Neural-network predictions for real and hypothetical materials (not first-principles results)

ML-r2SCAN+rVV10 run on Sb(0001)–LaOBr(001) (matlockite type) interface (remark: this method failed a lab check) finished: work of separation W_sep = 0.21 J m⁻²
ML-r2SCAN+rVV10 run on Sn(100) on CeO2(111) (fluorite structure) (remark: this method failed a lab check) finished: work of separation W_sep = 0.82 J m⁻²
ML-r2SCAN+rVV10 run on In(101)–TiSi2(010) (C49 structure) interface (remark: this method failed a lab check) finished: work of separation W_sep = 1.57 J m⁻²
ML-r2SCAN+rVV10 run on Zn(0001)–BeO(11−20) (wurtzite type) interface (remark: this method failed a lab check) finished: work of separation W_sep = 0.40 J m⁻²
ML-r2SCAN+rVV10 run on Au(111)–VSi2(0001) (C40 type) interface (remark: this method failed a lab check) finished: work of separation W_sep = 2.51 J m⁻²
ML-r2SCAN+rVV10 run on Nb(110)–Y2Si2O7(111) (thortveitite type) interface (remark: this method failed a lab check) finished: work of separation W_sep = 1.56 J m⁻²
ML-r2SCAN+rVV10 run on Rh(001)–TiSi2(111) (C54 structure) interface (remark: this method failed a lab check) finished: work of separation W_sep = 5.00 J m⁻²
ML-r2SCAN+rVV10 run on Ir(111) on V-ended SrVO3(001) (cubic perovskite structure) (remark: this method failed a lab check) finished: work of separation W_sep = 1.74 J m⁻²
ML-r2SCAN+rVV10 run on Pb(111) on IrO2(101) (rutile structure) (remark: this method failed a lab check) finished: work of separation W_sep = 1.61 J m⁻²
ML-r2SCAN+rVV10 run on Na(110)–TiO2(100) (rutile structure) interface (remark: this method failed a lab check) finished: work of separation W_sep = 1.05 J m⁻²
ML-r2SCAN+rVV10 run on Ru(0001)–TaSi2(0001) (C40 type) interface (remark: this method failed a lab check) finished: work of separation W_sep = 5.45 J m⁻²
ML-r2SCAN+rVV10 run on CuZn(110)–PbF2(110) (fluorite type) interface (remark: this method failed a lab check) finished: work of separation W_sep = 0.48 J m⁻²
ML-r2SCAN+rVV10 run on Al(111)–PbF2(110) (fluorite type) interface (remark: this method failed a lab check) finished: work of separation W_sep = 0.66 J m⁻²
ML-r2SCAN+rVV10 run on Al(111)–Zr-ended SrZrO3(101) (orthorhombic perovskite type) interface (remark: this method failed a lab check) finished: work of separation W_sep = 1.21 J m⁻²
ML-r2SCAN+rVV10 run on Co(0001)–WB(112) (α-MoB type) interface (remark: this method failed a lab check) finished: work of separation W_sep = 4.37 J m⁻²
ML-r2SCAN+rVV10 run on TiAl(101)–Ta-ended Ta2N(10−11) (ε-Fe2N type) interface (remark: this method failed a lab check) finished: work of separation W_sep = 4.07 J m⁻²
ML-r2SCAN+rVV10 run on Cu(111)–Si3N4(10−10) (α-silicon nitride structure) interface (remark: this method failed a lab check) finished: work of separation W_sep = 1.94 J m⁻²
ML-r2SCAN+rVV10 run on Sn(100) on ZrC(001) (rock salt structure) (remark: this method failed a lab check) finished: work of separation W_sep = 1.48 J m⁻²
ML-r2SCAN+rVV10 run on Au(111)–TiN(110) (rock salt type) interface (remark: this method failed a lab check) finished: work of separation W_sep = 2.36 J m⁻²
ML-r2SCAN+rVV10 run on Be(0001) on Y2Si2O7(110) (thortveitite structure) (remark: this method failed a lab check) finished: work of separation W_sep = 0.92 J m⁻²
ML-r2SCAN+rVV10 run on Ni(001)–WC-ended W2C(110) (ζ-Fe2N type) interface (remark: this method failed a lab check) finished: work of separation W_sep = 4.61 J m⁻²
ML-r2SCAN+rVV10 run on Ni(111) on Pt2Si(100) (ThH2 structure) (remark: this method failed a lab check) finished: work of separation W_sep = 3.65 J m⁻²
ML-r2SCAN+rVV10 run on In(101)–Ti-ended Ti5Si3(10−11) (Mn5Si3 type) interface (remark: this method failed a lab check) finished: work of separation W_sep = 2.37 J m⁻²
ML-r2SCAN+rVV10 run on Ga(010)–LiF(001) (rock salt type) interface (remark: this method failed a lab check) finished: work of separation W_sep = 0.20 J m⁻²